Crystal; Functional; Remark; Vt shift [V]
a-SiO2/a-HfO2 heterostructure with a ternary oxide interlayer of 50 cation% Dy and 50 cation% Pa; ML-DFT (r2SCAN); "a learned potential made the glass; this method failed a lab check; the HfO2 is largely crystalline"; -0.183
a-SiO2/a-HfO2 heterostructure with a ternary oxide interlayer of 75 cation% Gd and 25 cation% Pb; ML-DFT (r2SCAN); "a learned potential made the glass; this method failed a lab check; the HfO2 is largely crystalline"; -0.594
a-SiO2/a-HfO2 heterostructure with a ternary oxide interlayer of 75 cation% Nd and 25 cation% Sr; ML-DFT (r2SCAN); "a learned potential made the glass; this method failed a lab check; the HfO2 is largely crystalline"; -0.774
amorphous SiO2/HfO2 with an oxide layer of 75% U and 25% Ta; ML-DFT (r2SCAN); "a learned potential made the glass; this method failed a lab check; the HfO2 is largely crystalline"; -0.260
a-SiO2/a-HfO2 heterostructure with a ternary oxide interlayer of 75 cation% Pa and 25 cation% Ti; ML-DFT (r2SCAN); "a learned potential made the glass; this method failed a lab check; the HfO2 is largely crystalline"; -0.179
a-SiO2/a-HfO2 heterostructure with a ternary oxide interlayer of 75 cation% Tm and 25 cation% Ge; ML-DFT (r2SCAN); "a learned potential made the glass; this method failed a lab check; the HfO2 is largely crystalline"; -0.220
a-SiO2/a-HfO2 heterostructure with a ternary oxide interlayer of 75 cation% Yb and 25 cation% Dy; ML-DFT (r2SCAN); "a learned potential made the glass; this method failed a lab check; the HfO2 is largely crystalline"; -0.300
a-SiO2/a-HfO2 heterostructure with a ternary oxide interlayer of 50 cation% Hg and 50 cation% Li; ML-DFT (r2SCAN); "a learned potential made the glass; this method failed a lab check; the HfO2 is largely crystalline"; -0.969
a-SiO2/a-HfO2 heterostructure with a ternary oxide interlayer of 50 cation% Lu and 50 cation% Gd; ML-DFT (r2SCAN); "a learned potential made the glass; this method failed a lab check; the HfO2 is largely crystalline"; -0.344
a-SiO2/a-HfO2 heterostructure with a ternary oxide interlayer of 50 cation% Ti and 50 cation% U; ML-DFT (r2SCAN); "a learned potential made the glass; this method failed a lab check; the HfO2 is largely crystalline"; -0.208
amorphous SiO2/HfO2 with an oxide layer of 75% Y and 25% Pa; ML-DFT (r2SCAN); "a learned potential made the glass; this method failed a lab check; the HfO2 is largely crystalline"; -0.267
amorphous SiO2/HfO2 with an oxide layer of 75% Be and 25% Te; ML-DFT (r2SCAN); "a learned potential made the glass; this method failed a lab check; the HfO2 is largely crystalline"; -0.112
a-SiO2/a-HfO2 heterostructure with a ternary oxide interlayer of 75 cation% Lu and 25 cation% Bi; ML-DFT (r2SCAN); "a learned potential made the glass; this method failed a lab check; the HfO2 is largely crystalline"; -0.414
a-SiO2/a-HfO2 heterostructure with a ternary oxide interlayer of 50 cation% Mo and 50 cation% Mg; ML-DFT (r2SCAN); "a learned potential made the glass; this method failed a lab check; the HfO2 is largely crystalline"; -0.240
a-SiO2/scandium oxide/a-HfO2 heterostructure with an interlayer cation sheet density of 3.6×10¹⁴ cm⁻²; ML-DFT (r2SCAN); "a learned potential made the glass; this method failed a lab check; the HfO2 is largely crystalline"; -0.118
a-SiO2/a-HfO2 heterostructure with a ternary oxide interlayer of 50 cation% Rb and 50 cation% Ti; ML-DFT (r2SCAN); "a learned potential made the glass; this method failed a lab check; the HfO2 is largely crystalline"; -1.126